Predictions of a model fitted to DFT for real and hypothetical materials (not first-principles results)

ML-HSE06 hybrid DFT run on amorphous Si83Ta17 oxide (remark: a learned potential made the glass) finished: estimated gap with tail states = 5.60 eV
ML-r2SCAN+rVV10 run on C2/m As2Te3(001) on Pm-3m NiAl(110) (remark: this method failed a lab check) finished: work of separation = 1.27 J/m²